Estimated by a model fitted to DFT

Formula; Theory; Remark; Work of separation W_sep [J m⁻²]
AuSn4(001) grown on ThN(111); ML-predicted r2SCAN+rVV10; -; 2.26
Cd(10-10) grown on MgB2(10-11); ML-predicted r2SCAN+rVV10; -; 1.37
P4/nmm TaMoN(001) on Pmmn TaNi3(010); ML-predicted r2SCAN+rVV10; -; 3.68
NiCl2(0001) grown on AlN(10-10); ML-predicted r2SCAN+rVV10; -; 0.39
Mo(110) grown on MoSi2(001); ML-predicted r2SCAN+rVV10; -; 4.63
P63/mmc AlTi4N3(0001) on Pbcn W2C(010); ML-predicted r2SCAN+rVV10; -; 5.39
Ni3S2(10-11) grown on In(001); ML-predicted r2SCAN+rVV10; -; 1.26
TiW(100) [bcc (100)] grown on tetragonal BaTiO3(100); ML-predicted r2SCAN+rVV10; this method failed a lab check: work of separation; 2.92
NiB(010) grown on Cr2AlC(10-10); ML-predicted r2SCAN+rVV10; -; 2.05
Ta5N6(0001) grown on InTe(111); ML-predicted r2SCAN+rVV10; -; 2.17
Ti4O5(101) grown on SrBi2O4(100); ML-predicted r2SCAN+rVV10; this method failed a lab check: work of separation; 1.78
V(110) coating on sinoite-type Si2N2O(010); ML-predicted r2SCAN+rVV10; this method failed its lab check; 3.14